{"formula": "AlO", "sg": "R3m", "xc": "ML-r2SCAN+rVV10", "mean linear CTE at 300 K [×10⁻⁶ K⁻¹]": 7}
{"formula": "Re2Mo3Ba3Cs2O20", "sg": "I41/a", "xc": "ML-r2SCAN, quasi-harmonic to first order", "r2SCAN-calculated average linear thermal expansivity at T = 300 K [×10⁻⁶ K⁻¹]": 17}
{"formula": "PtSc2Si3", "sg": "Fmmm", "xc": "ML-r2SCAN, quasi-harmonic to first order", "r2SCAN-calculated average linear thermal expansivity at T = 300 K [×10⁻⁶ K⁻¹]": 10}
{"formula": "ordered Hf0.75Zr0.25Si", "sg": "R3m", "xc": "ML-r2SCAN, quasi-harmonic to first order", "r2SCAN-calculated average linear thermal expansivity at T = 300 K [×10⁻⁶ K⁻¹]": 8}